Output of a DFT surrogate for known or invented materials (not first-principles results):

We ran ML-r2SCAN+rVV10 on the niobium platinum selenide NbPt2Se3 (space group No. 11) and found that its ωp is 2.37 eV.
When La3Gd3Zn26Cu (space group P4/nmm) is calculated with ML-r2SCAN, the ωp is 3.26 eV.
We ran an ML model of the study of adsorption in HSE06+D4 (starting from r2SCAN's structures) on the (510) surface plane of barium neodymium tantalum oxide Ba2NdTaO6 (space group No. 12) and found that its hydrogen adsorption energy E_ads at the HSE06-D4 level is 0.47 eV.
When NaMgV2Br7 (space group P-31m) is calculated with ML-r2SCAN+U+rVV10, the electron effective mass is 5.0 m₀.
We ran ML-r2SCAN+rVV10 on amorphous As12Sb10Te78 (at.%) (remark: a learned potential made the glass) and found that its material density is 5.71 g/cc.
When Gd(OH)3 (gadolinium trihydroxide) (space group No. 148) is calculated with ML-r2SCAN+rVV10, the modulus of elasticity in shear is 28.3 GPa.
When the (021) surface plane of manganese zinc oxide Mn3ZnO (space group No. 63) is calculated with an ML model of the study of adsorption in HSE06 (starting from r2SCAN's structures), the HSE06 ΔE_ads(S) is -2.03 eV.
We ran ML-r2SCAN with HSE06 band edges on Al on Si's site in SiO2 (space group I-42d) (in the growth that favours it most) (remark: further charges may be stable) and found that its formation energy for EF in the middle of the band gap is 0.80 eV.
We ran ML-r2SCAN on dilute-limit W incorporation in 3C-metallic silver and found that its heat of solution ΔH_sol from the pure element is 3.40 eV.
When the interface between TiN(001) and La2SiO5(100) is calculated with ML-r2SCAN+rVV10 (remark: this method failed a lab check), the work of separation is 1.11 J/m².
We ran ML-r2SCAN on amorphous Si0.67Sr0.33O0.96N0.47 (remark: a learned potential made the glass) and found that its energy of formation is -2.42 eV per atom.
We ran ML-HSE06 on the (310) surface plane of gallium vanadium oxide Ga2V2O7 (space group No. 15) (from the bulk band edges) and found that its IP is 6.81 eV.
We ran ML-r2SCAN on the (10-10) surface plane of dysprosium aluminum oxide Dy4AlO3 (space group No. 194) and found that its γ_surf is 1.12 J/m².
When neutral Vac(N) in manganese gold nitride Mn3AuN (space group No. 221) (in the nitrogen-rich limit) is calculated with ML-r2SCAN, the defect formation energy is 2.14 eV.
When intermetallic Cu3Ni8Pd9Pt14 (space group No. 12) is calculated with ML-r2SCAN, the ΔEf is -0.09 eV per atom.
We ran ML-r2SCAN on a C1 Cr1 N2 V2(11-21) slab (space group No. 156) and found that its E_vac − EF is 3.99 eV.
When Ca4 Na2 O10 (space group No. 14) is calculated with ML-r2SCAN, the estimated energy gap is 3.53 eV.
When the indium tin vanadium oxide In7SnV8O28 (space group No. 1) is calculated with ML-r2SCAN+U, the modulus of elasticity in shear is 43.6 GPa.
We ran ML-r2SCAN on AlGaAs2(001) contacted by TiN and found that its interface energy E_int is 1.65 J/m².
We ran ML-r2SCAN+U on neutral Vac(Cr) in Cr2 Ge1 O4 (space group No. 70) (in the chromium-rich limit) and found that its defect formation energy is 2.53 eV.
We ran ML-r2SCAN+rVV10 on the cubic SrF2(111)/tetragonal MgSiAs2(110) interface (remark: this method failed a lab check) and found that its work of separation is 0.77 J/m².
We ran ML-r2SCAN+rVV10 on Sr2CuPt (space group R3m) and found that its modulus of elasticity in shear is 13.0 GPa.
When ErHfZnSi2 (space group C2/m) is calculated with ML-r2SCAN, the modulus of elasticity in shear is 77 GPa.
We ran ML-r2SCAN+rVV10 with HSE06 band edges on trigonal TiS2(0001)/fluorite-type HgF2(110) and found that its barrier height for holes going from TiS2 to HgF2 is 1.34 eV.